# Surrogate-model predictions for real and hypothetical materials

Calculations on non-crystalline Ge₁₁S₁₅Sb₆Se₅₅Si₁₃ with ML-DFT-HSE06 (remark: a learned potential made the glass) yield an estimated gap without tail states of 2.58 eV.
Calculations on Al₄Ta₂Y [I4/mmm] with ML-DFT-r2SCAN yield a plasma frequency of 3.78 eV.
Calculations on orthorhombic SrSn(010) grown on orthorhombic Zn₂SnO₄(011) [spinel (111)], coincidence cell 2 with ML-r2SCAN+rVV10 (remark: this method failed a lab check) yield a work of separation of 1.84 J/m².
Calculations on non-crystalline SiAlOxNy (Si:Al = 85:15, O:N = 81:19) with ML-DFT-r2SCAN (remark: a learned potential made the glass) yield a formation energy of -2.50 eV/atom.
Calculations on ordered Ba₀.₅Sr₀.₅O₂ [Cmmm] with ML-r2SCAN+rVV10 yield a hole mass of 2.23 m_e.
With ML-r2SCAN+rVV10 with HSE06 band edges, we obtain for a Mo atom occupying an As lattice site in As₄Ca₃Ge₂ [Cc] (remark: further charges may be stable) a transition level above valence band (+1/0) of 0.36 eV.
With ML-DFT-HSE06, we obtain for F₉GaIrNa₂ [Cmmm] an electronic permittivity of 2.12.
With ML-HSE06 + spin-orbit coupling, we obtain for a Mg₀.₀₆₂₅Cd₀.₀₆₂₅Zn₀.₈₇₅O/Ga₀.₈₇₅In₀.₁₂₅N heterostructure, (101̄0) orientation, at the in-plane lattice constant of ZnO (remark: this method failed a lab check) an electron barrier from the first layer into the second of 0.06 eV.